Rough figures, taken from calculations and perturbed at random

- baddeleyite-type HfO2, C_O-Sn_Hf complex: approximate HSE06 (remark: some electrons of C_O–Sn_Hf(-4) may be the host's own) fixed-charge binding energy (q = -4) -1.21 eV
- α-Al2O3 in R-3c, one Ge atom in place of a host Al atom as a nearest neighbour of a single N atom replacing O: approximate HSE06 binding energy of the complex formed via Ge_Al(+1) + N_O(0) → Ge_Al–N_O(+1) 0.07 eV
- molybdenite (MoS2) in P63/mmc, nearest-neighbor pair of a H atom at an interstitial site and Se at a S site: approximate HSE06 binding energy for all-neutral constituents 0.14 eV
- wurtzite GaN, single Al atom replacing Ga next to a single Mn atom replacing Ga: approximate HSE06 charge-neutral pair binding energy 0.33 eV
- zinc-blende GaAs, Se-on-As substitution as a nearest neighbour of In substituting for Ga: approximate HSE06 binding energy evaluated at the conduction band's bottom 0.34 eV
- rutile GeO2, F_O substitutional defect and an empty O lattice site side by side: approximate HSE06 binding energy (positive if they attract) (Fermi level at the conduction band's bottom) 0.61 eV
- crystalline InGaZnO4, with Ga and Zn ordered in rows, F in place of one O atom paired with a F atom occupying an O site: approximate HSE06 Fermi-level-dependent binding energy at the valence band's top -0.19 eV
- α-quartz SiO2, Al_Si substitutional defect next to the N_O substitutional defect: approximate HSE06 binding energy when E_F lies at mid-gap -0.51 eV
- bixbyite Y2O3, Zr on the Y sublattice directly beside a single O interstitial: approximate HSE06 binding energy for all-neutral constituents 2.62 eV
- monoclinic Ga2O3, first-neighbour pair formed by N substituting for O and a single Zr atom replacing Ga: approximate HSE06 (remark: N_O–Zr_Ga(+5) may not be converged; the host may rearrange around N_O–Zr_Ga(+5)) energy lowering upon pairing, N_O(+4) + Zr_Ga(+1) → N_O–Zr_Ga(+5) -2.16 eV
- bixbyite In2O3, nearest-neighbour configuration of the O monovacancy and a vacancy on the O sublattice: approximate HSE06 pair binding energy (v_O(+1) + v_O(+1) → v_O–v_O(+2)) 1.26 eV
- diamond cubic Si in Fd-3m, nearest-neighbor pair of Te substituting for Si and Au replacing a Si atom: approximate HSE06 complex binding energy for total charge 0 2.02 eV
- diamond, As on C's site next to S on C's site: approximate HSE06 (remark: As_C–S_C(+3) may not be converged) fixed-charge binding energy (q = +3) -3.73 eV
- wurtzite ZnO in P63mc, one H atom in an interstitial position adjacent to Cu occupying one Zn site: approximate HSE06 binding energy (Fermi level at mid-gap) 0.6 eV
- 4H-SiC in P63mc, Ga_Si-C_i complex: approximate HSE06 binding energy with pair and constituents neutral 2.63 eV
- SiGe, ordered as zinc blende (the real alloy is random), Sn replacing a Ge atom beside Sb replacing a Si atom: approximate HSE06 (remark: Sn_Ge(0) can rearrange into a lower defect) binding energy (positive if they attract) (between neutral defects) 0.73 eV